Estimates, from a fitted model

For each compound: ML-estimated thermal conductivity [W/(m K)]; ML-estimated isotropic shear modulus [gigapascals]; ML-estimated bulk modulus B [GPa]; ML-estimated atomic volume Ω [Å³]; ML-estimated highest phonon frequency [cm⁻¹]
Eu₂ZnO₃: 2.57 53 112 14.85 400
Ge₂Ru: 6.1 92 169 15.29 310
Al₀.₆Ti₀.₄: 29.7 76 109 16.16 350
CoGeP₂: 20.8 76 117 15.78 420
HfBr₀.₉₇Cl₀.₀₃N: 5.2 28.4 43.6 19.48 650
Dy₂HgS₄: 1.65 24.0 73 24.7 340
BiCsTe2: 0.57 14.4 26.2 40.3 120
BaCsSb: 0.62 7.7 17.0 46.2 120
Cr₄Ga₃C₆N₁₅: 5.5 44.6 99 11.60 2000
Na₅SiSn: 0.81 11.7 21.4 27.7 290
Si₀.₃Ge₀.₇AsHO₃: 2.28 17.7 27.7 14.07 1800
Li₀.₂Mg₀.₁Cd₀.₉P₂: 2.08 27.3 57 21.5 500
CsIr3O7F4: 2.05 22.4 40.3 15.10 890
Cu₃NbS₃.₃₂Se₀.₆₈ (P4̄3m, cubic): 2.99 26.9 45.4 20.5 430
HfSe₄.₂₅S₀.₇₅: 1.53 14.1 25.7 25.3 380
K₂Mo₃Br₄O₂₀: 1.32 16.3 25.3 15.67 970